Estimated by a model fitted to DFT

Calculations on Pm-3m NiAl(110) on P6/mmm ZrB2(0001) with ML-predicted r2SCAN+rVV10 yield a work per unit area to separate the interface into two free surfaces of 4.2 J/m2.
Calculations on C2/m Ni3Sn4(100) on R-3c LaAlO3(01-12) with ML-predicted r2SCAN+rVV10 (remark: this method failed a lab check: work of separation) yield a work per unit area to separate the interface into two free surfaces of 1.7 J/m2.
Calculations on Pb(111) on top of N-terminated Ta2N(−12−11) with ML-predicted r2SCAN+rVV10 (remark: this method has passed no lab check, and failed one on pairs that react) yield a reversible work per unit area to separate the interface into two free surfaces of 1.5 J/m2.
Calculations on Li(110) on top of Ca-terminated CaTiO3(010) with ML-predicted r2SCAN+rVV10 (remark: this method failed a lab check: a work of adhesion's change between two substrates) yield a reversible work per unit area to separate the interface into two free surfaces of 1 J/m2.